Estimated by a model fitted to DFT

Crystal	Theory	Remark	Interfacial work of separation [J m⁻²]
P21212 Pd7Se4(100) on I-42m Cu2WS4(001)	estimated r2SCAN+rVV10	this method failed a lab check: work of separation	0.8
Pm-3m NbRh3(110) grown on P-3m1 ZrSe2(0001)	estimated r2SCAN+rVV10	this method failed a lab check: work of separation	1.8
I4/mmm NbGa3(101) grown on C2/m Pt3Si(11-1)	estimated r2SCAN+rVV10	-	3.3
Fd-3m TiW(100) [bcc (100)] on I4/mcm V5Si3(110)	estimated r2SCAN+rVV10	-	5.2
Pm-3m TiRe(100) grown on Pmn2_1 Te2SO7(010)	estimated r2SCAN+rVV10	this method failed a lab check: work of separation	1.5
F-43m InP(110) grown on I-42d CuGaSe2(101)	estimated r2SCAN+rVV10	-	0.7
P-6m2 MoP(10-10) grown on Pnma Nb2C(100)	estimated r2SCAN+rVV10	-	3.8
P63/mmc Ti3Al(10-10) on Pbcn FeAl3Si2(100)	estimated r2SCAN+rVV10	-	3.5
Fm-3m LaH2(110) grown on Fm-3m Mg2Si(111)	estimated r2SCAN+rVV10	this method failed a lab check: work of separation	1.2
I4_1md NbAs(103) grown on P2/c InTaO4(110)	estimated r2SCAN+rVV10	this method failed a lab check: work of separation	1.3
R-3m KTbS2(0001) grown on Fmmm Cs2P3(001)	estimated r2SCAN+rVV10	-	0.6
P4/mbm Nb3B2(100) grown on Pnma TcP3(100)	estimated r2SCAN+rVV10	this method failed a lab check: work of separation	3.3
Fm-3m Ca(110) grown on P2_1/c NdS2(100)	estimated r2SCAN+rVV10	this method failed a lab check: work of separation	1.4
Sr(001) on polar orthorhombic hafnia-type ZrO2(100)	estimated r2SCAN+rVV10	this method failed a lab check: a work of adhesion's change between two substrates	1.4
P6_3/mmc PdTe(10-10) grown on Pna2_1 BiInO3(100)	estimated r2SCAN+rVV10	this method failed a lab check: work of separation	0.6
Im-3m K(110) on P-3m1 Ni2In3(01-11)	estimated r2SCAN+rVV10	-	1
P-6m2 TaN(10-10) grown on Pm-3m BaSnO3(110)	estimated r2SCAN+rVV10	this method failed a lab check: work of separation	1.9
Cmcm AgCuS(010) grown on Pa-3 PtP2(100)	estimated r2SCAN+rVV10	-	1.5
P-1 Te3SeO8(001) grown on C2/m ZnV2O6(10-1)	estimated r2SCAN+rVV10	-	0.4
P-6m2 MoP(10-11) grown on Fd-3m LiGa(111)	estimated r2SCAN+rVV10	-	2
Fm-3m Ni(111) grown on Cmcm ScGe2(010)	estimated r2SCAN+rVV10	-	3.7
Im-3m Li(111) grown on P-3m1 MgBe2N2(0001)	estimated r2SCAN+rVV10	this method failed a lab check: work of separation	0.5
Ce(111) on Mo-ended Mo2B(001)	estimated r2SCAN+rVV10	this method has passed no lab check, and failed one on pairs that react	3.7
Im-3m Nb(111) on Im-3m Li(110)	estimated r2SCAN+rVV10	-	2
P213 FeSi(100) on Pa-3 RuSe2(100)	estimated r2SCAN+rVV10	-	2.7
Pm-3m PrCd(111) grown on R-3m NaTmS2(10-14)	estimated r2SCAN+rVV10	this method failed a lab check: work of separation	1.1
P-6m2 MoC(11-20) grown on Fd-3m C(100)	estimated r2SCAN+rVV10	this method failed a lab check: work of separation	4.9
P6_3/mmc Hf(10-10) grown on C2/c LiTa3O8(110)	estimated r2SCAN+rVV10	this method failed a lab check: work of separation	2.7
P6/mmm YSi2(11-20) grown on P6_3/mmc Ti2AlN(0001)	estimated r2SCAN+rVV10	-	3.3
P2_13 RhSi(111) grown on Fm-3m Ir(111)	estimated r2SCAN+rVV10	-	4.1
I4/mmm In(001) grown on P3_121 Te(10-10)	estimated r2SCAN+rVV10	this method failed a lab check: work of separation	0.6
Pbcn W2C(101) grown on Fm-3m ZrO2(111)	estimated r2SCAN+rVV10	this method failed a lab check: work of separation	2